A fitted model's guesses for materials that may not exist (not first-principles results).

| Compound | Symmetry | Method | Estimated band gap Eg [eV] |
|---|---|---|---|
| SrAl | P63/mmc, No. 194 | ML-DFT (r2SCAN) | 0.0 |
| BaRuN3 | C2/c, No. 15 | ML-DFT (PBEsol) | 0.0 |